Estimates for ideal, clean interfaces

Q: What does surrogate r2SCAN+rVV10 give for hexagonal LaZn₅(101̄0)/rhombohedral KYS₂(101̄4) (remark: this method failed a lab check: work of separation)?
A: The separation work is 0.95 J/m^2.

Task: estimate the surrogate r2SCAN+rVV10 result for I4/mmm Pt2Si(100) on P21/m In6S7(001) (remark: this method failed a lab check: work of separation).
Answer: separation work 1.34 J/m^2

Q: What does surrogate r2SCAN+rVV10 give for TiAl(101) on Ta2O5(110) (B-type pentoxide structure) (remark: this method failed a lab check: a work of adhesion's change between two substrates)?
A: The ideal work of separation (W_sep) is 1.65 J/m^2.

Task: estimate the surrogate r2SCAN+rVV10 result for orthorhombic nickel monoboride (111)/cubic zirconium oxysulfide (110) (remark: this method failed a lab check: work of separation).
Answer: separation work 0.94 J/m^2

Q: What does surrogate r2SCAN+rVV10 give for tetragonal bismuth oxyselenide (101)/orthorhombic barium zinc oxysulfide (001)?
A: The separation work is 0.5 J/m^2.

Q: What does surrogate r2SCAN+rVV10 give for trigonal zirconium disulfide (0001)/monoclinic vanadium pentoxide (001)?
A: The separation work is 0.21 J/m^2.

Task: estimate the surrogate r2SCAN+rVV10 result for cubic LuRh₂(111)/tetragonal thulium oxyiodide (001) (remark: this method failed a lab check: work of separation).
Answer: separation work 1 J/m^2

Task: estimate the surrogate r2SCAN+rVV10 result for cubic cesium auride (110)/cubic magnesium phosphide (110).
Answer: separation work 0.74 J/m^2

Task: estimate the surrogate r2SCAN+rVV10 result for Fm-3m TmN(100) on Pnma SrCaSi(100).
Answer: separation work 0.87 J/m^2

Q: What does surrogate r2SCAN+rVV10 give for cubic trivanadium silicide (110)/tetragonal pentamolybdenum trisilicide (100)?
A: The separation work is 5.46 J/m^2.

Q: What does surrogate r2SCAN+rVV10 give for orthorhombic calcium chloride (010)/orthorhombic BaPdS₂(110)?
A: The separation work is 0.5 J/m^2.

Q: What does surrogate r2SCAN+rVV10 give for cubic YPt₃(100)/orthorhombic silicon diselenide (110) (remark: this method failed a lab check: work of separation)?
A: The separation work is 0.99 J/m^2.